Q: What does ML-r²SCAN give for Zr2NiGa3 (space group P63/mmc)?
A: The universal anisotropic index is 0.041.

Task: estimate the ML-r²SCAN result for Ag₂PdF₆ (space group #14).
Answer: universal anisotropic index 2.22

Task: estimate the ML-r²SCAN result for Sc3Si6N11 (space group P4bm).
Answer: universal anisotropic index 0.46

Q: What does ML-r²SCAN give for Mn₂Ca₉Bi (space group #123)?
A: The universal anisotropic index is 0.77.